To the reader: each result here is what a machine-learned model estimates the named functional would give, not a calculation or measurement. Some random noise has been added.

In this work, the neutral-state binding energy for substitutional Hf on the Si site and the C_i defect in adjacent positions in the SiGe, ordered as zinc blende (the real alloy is random) lattice at the surrogate HSE06 level is about 1.6 eV.
With the surrogate HSE06 functional, the pair binding energy for an interstitial N atom and substitutional Se on the Ge site in adjacent positions in the SiGe lattice (remark: all defects neutral) works out to 1.8 eV.
This section concerns the complex formed when the H_i defect joins a dopant-vacancy complex of composition Te4V in germanium, whose trapping energy (energy released when the neutral cluster binds one more neutral interstitial) in surrogate HSE06 is 0.9 eV.
System: a single O atom replacing Si as a nearest neighbour of an extra Cu atom between lattice sites in SiGe (F-43m); functional: surrogate HSE06; binding energy (energy released when two neutral defects form a neutral pair): 1.2 eV.
The short answer is that the surrogate HSE06 total neutral-cluster binding energy for the vacancy-centred SbSV cluster in Si is 4.74 eV.
The short answer is that the surrogate HSE06 neutral complex binding energy for the nearest-neighbour configuration of interstitial F and interstitial C in SiGe (F-43m) is about 1.2 eV.
Note that the surrogate HSE06 full dissociation energy (cost of separating the cluster into a vacancy and individual dopants, all neutral) for a monovacancy with one Al and two Se substituted in its first shell in germanium is 5.01 eV.
This section concerns Ge containing one Co atom in an interstitial position attached to a vacancy whose nearest neighbours include four Se (remark: all defects neutral), whose binding energy of the added interstitial in surrogate HSE06 is about 1.4 eV.
The surrogate HSE06 value of the neutral binding energy (referenced to the two isolated neutral defects, positive if pairing is favoured) for germanium with Sb occupying one Ge site sitting right next to one Ni atom in place of a host Ge atom is about 1.21 eV.
[surrogate HSE06] The total binding energy (fully separated minus clustered, neutral charge states throughout) for the vacancy-dopant cluster TeN3V in germanium is 8.3 eV.
Checked the surrogate HSE06 binding energy (cost of moving the two defects far apart, all species neutral) for a complex of substitutional Cd on the Si site and one F atom in place of a host Ge atom at nearest-neighbour separation in SiGe (F-43m) and got 2.5 eV.
The surrogate HSE06 functional places the trapping energy (energy released when the neutral cluster binds one more neutral interstitial) for one Co atom in an interstitial position bound to a vacancy decorated with two Ga on adjacent substitutional sites in silicon at 2.9 eV.
